Approximate values from a learned model for known or invented materials.

ML-r²SCAN predicts that a dilute Cr solute in Pd (Fm-3m) has an impurity solution energy relative to its pure element of -0.7 eV. ML-HSE06 predicts that Cs4FeCoP8O24 (C2/c) has an optical dielectric constant of 2.4. ML-r2SCAN+rVV10 predicts that the (001) surface of Pt2CrSe6 (platinum chromium selenide) (#12) has a surface energy σ of 0.2 J/m². ML-r2SCAN+rVV10 gives IrCo2Te4 (iridium cobalt telluride) (#227) a shear modulus of elasticity of 45 GPa. ML-r2SCAN+rVV10 predicts that C22H24Te4Hf2 (P21212) has a hole effective mass of 2.6 m_0. ML-r²SCAN predicts that Ca6Sc5Ti2Zn5Pd6 (Immm) has a shear modulus of elasticity of 26 GPa. ML-r2SCAN with HSE06 band edges gives a H_i center in Ca2Si (dicalcium silicide) (#62) (at the chemical potential limit most favorable to the defect) (remark: further charges may be stable) an E_form (EF at midgap) of 0.6 eV. ML-r2SCAN+U predicts that BaNd4Cu4FeO13 (#83) (remark: without LO-TO splitting) has a highest-frequency Γ mode without LO–TO splitting of 632 cm^-1.